| Crystal | Symmetry | System | Method | Remark | Result |
|---|---|---|---|---|---|
| CrPd5 | P4/mmm | - | ML-r²SCAN | - | R at λ = 550 nm 65.4 % |
| Th7AlGa7Os | R-3c | - | ML-r²SCAN | - | magnitude of the spin polarisation P at the Fermi energy 2.8 % |
| Sr2V2O7 | C2/m | - | ML-r2SCAN shifted to the HSE06 gap | - | n at 589 nm 1.92 |
| Fr2NaScF6 | R-3m | - | ML-r²SCAN | - | universal elastic anisotropy (AU) 0.123 |
| Sr3LaMnGaO8 | Amm2 | - | ML-r2SCAN+U and HSE06 | - | largest shear component of the piezoelectric strain tensor 3.9 pC/N |
| Zr2TaRu5Sn2 | P4/mbm | - | ML-r²SCAN | - | R at λ = 650 nm 52.2 % |
| Sn4Zr8N7 | R-3m | - | ML-r²SCAN | - | net magnetization 0.000 μB/atom |
| Ni4Au2Sn7 | C2/m | - | ML-r²SCAN | - | DOS at EF 0.343 per eV per atom |
| Pt2CoAl | I4/mmm | - | ML-r²SCAN | - | C33 324 GPa |
| BaLa3Sb3S | P42/mcm | - | ML-r²SCAN | - | energy of cohesion 4.73 eV per atom |
| Sr6FeIn2 | P-62m | - | ML-r²SCAN | - | DOS at EF 0.577 per eV per atom |
| TmY15O24 | C2 | - | ML-r²SCAN | - | binding energy of the hole polaron 377 meV |
| MgBeHg2Se3S | P-1 | - | ML-r²SCAN | - | bandgap (r2SCAN, SOC not included) 1.20 eV |
| GaZr2MoN5 | C2/m | - | ML-r²SCAN | - | density 6.42 g/cm^3 |
| BaZnAu5 | I-4m2 | - | ML-r²SCAN | - | ħω_p (intraband, unscreened) 4.25 eV |
| Se2S5 | P-1 | - | ML-HSE | - | estimated band gap in the presence of spin-orbit coupling 2.48 eV |
| CoNi2Pd3 | Pmmn | - | ML-r²SCAN | - | atomic volume 13.0 A^3/atom |
| LiCuIn2Te4 | Pc | - | ML-r2SCAN+rVV10 | - | estimated band gap in the presence of spin-orbit coupling 0.89 eV |
| Sc6Rh5 | Immm | - | ML-r²SCAN | - | ρλ 18.4 ×10⁻¹⁶ Ω m² |
| MgFe3Ni3SbAs3 | R3m | - | ML-r²SCAN | - | R at λ = 650 nm 48.9 % |
| Sr2CaGa3Sb4 | P-4m2 | - | ML-HSE | - | estimated band gap in the presence of spin-orbit coupling 0.00 eV |
| AgScS2 | I-42d | V_Sc, in the growth that favours it most | ML-r2SCAN+rVV10 with HSE06 band edges | further charges may be stable | defect formation energy at the valence band maximum (q = +1) 1.81 eV |
| Sm4O4S3 | Amm2 | - | ML-r²SCAN | - | effective g33 along the optimum direction 69 mV m/N |
| Ni9CuAl2 | P4/mmm | - | ML-r²SCAN | - | ε2 at 1.5 eV excluding the intraband (Drude) term 31.9 |
| Ti2CrSbRu7O18 | P21 | - | ML-r2SCAN+U | - | estimated dE_g^dir/d ln V -0.33 eV |
| Cs2ZrDy2S6 | P-3 | - | ML-r2SCAN+rVV10 shifted to the HSE06 gap | - | photon energy hν at the 10 per micron onset of direct absorption 3.44 eV |
| TiCu2Si2 | I4/mmm | - | ML-r²SCAN | - | imaginary dielectric function ε2(633 nm) 22.8 |
| CoCu | Cm | - | ML-r²SCAN | - | vm 3.15 km s⁻¹ |
| Li4PbCl6 | R-3c | - | ML-r2SCAN+rVV10 | - | vibrational free energy F_vib at T = 50 K 31.1 meV per atom |
| ScCo3 | Immm | - | ML-r²SCAN | - | degree of spin polarisation at the Fermi energy -52 % |
| AgTl2PaSe4 | P2/m | - | ML-r2SCAN shifted to the HSE06 gap + SOC | - | direct absorption coefficient at 589 nm 9.5 per μm |
| Ho10Sn4C3 | I4/mmm | - | ML-r²SCAN | probably metallic, and in good metals electrons carry most of the heat | minimum lattice thermal conductivity κ_min 0.624 W/m-K |